Surrogate-model predictions for real and hypothetical materials (not calculations)

[ML-r²SCAN] monoclinic Zn3La6As2Te (C2/m, monoclinic): optical reflectivity R at 650 nm = 38.8 %
[ML-r2SCAN+U] triclinic Co2Ga4Zr3K4O18 (P-1, triclinic): phonon free energy at 200 K = 53.8 meV/atom
[ML-r²SCAN] (0001)-oriented hexagonal Zr2Ge2C surface (P6_3/mmc, hexagonal): azimuthally averaged tensile surface stress = 1.36 N/m
[ML-r2SCAN+rVV10] interface between Sb(0001) and MoO2(−101) (remark: this method failed a lab check): θ_c = 81 °
[ML-r2SCAN+U shifted to the HSE06 gap] trigonal Ni3Pb4O9 (P321, trigonal): n (E ∥ c, λ = 589 nm) = 2.92
[ML-r2SCAN+rVV10] monoclinic YNaK2O3 (C2/m, monoclinic): cell volume per atom = 17.4 A^3/atom
[ML-r2SCAN+rVV10] tetragonal FeVPu2Rb2S6 (P4mm, tetragonal): stiffness matrix element C66 = 33.3 GPa
[ML-r²SCAN] tetragonal TiSr2Si2O8 (P4bm, tetragonal), for T = 300 K: isochoric heat capacity Cv = 2.10 MJ/(m³ K)
[ML-r²SCAN] orthorhombic calcium selenite (Pnma, orthorhombic): stiffness matrix element C13 = 40 GPa
[ML-r2SCAN with HSE06 band edges] PdGa–diamond(100) interface (remark: this method failed a lab check): Schottky barrier height for holes = 0.75 eV
[ML-r²SCAN] Ni3Pd6Sb (P4/nmm): ρλ figure of merit along the worst transport axis = 18.1 ×10⁻¹⁶ Ω m²
[ML-r²SCAN] tetragonal MgPd2CoBa6 (P4/mmm, tetragonal): electron spin polarisation at ε_F = -8 %